Neither calculated nor measured, every value below is a machine-learned model's estimate of what the named method would find. Some random noise has been added.

For the Pd_Sn-O_i complex in rutile SnO2 (P4_2/mnm), the pairing energy for neutral pair from neutral constituents (> 0 is attractive) at the surrogate HSE06 level of theory is 0.13 eV.
Checked the surrogate HSE06 binding energy E_b for neutral pair from neutral constituents (positive means attraction) for the hydrogen-silver pair (H(O)–Ag(i)) in wurtzite BeO and got about 6.99 eV.
For a defect pair of a missing aluminum atom and interstitial sodium in rhombohedral LAO (R$\bar{3}$c), the binding energy (positive if they attract) (between neutral defects) expected from surrogate HSE06 is 8.1 eV.
The binding energy (> 0 is attractive) for neutral defects that surrogate HSE06 assigns to the cadmium-oxygen pair (Cd(Zn)–O(S)) in cubic ZnS is 1.5 eV.
Method: surrogate HSE06; property: E_bind (> 0 is attractive) for neutral defects; structure: In_Zr–F_O in ordered Hf₀.₅Zr₀.₅O₂ (Pc, #7, ordered arrangement of the alloy atoms); value: 4.9 eV.
The short answer is that the surrogate HSE06 pair binding energy (energy cost of separating the pair) for neutral pair from neutral constituents for the vacancy–F complex (V_Ti–F_i) in rutile (TiO2) is 2.2 eV.
For the binding energy (neutral defects, isolated defects minus complex) for the P–Na complex (PO–NaHf) in HZO (Pc, modeled as an ordered alloy), the surrogate HSE06 value is 4.83 eV.
Surrogate HSE06 predicts the E$_{b}$ (> 0 is attractive) for neutral defects for $\mathrm{P_{O}}$-$\mathrm{Cr_{Si}}$ in quartz (silica) (P3$_{2}$21) to be 2.5 eV.
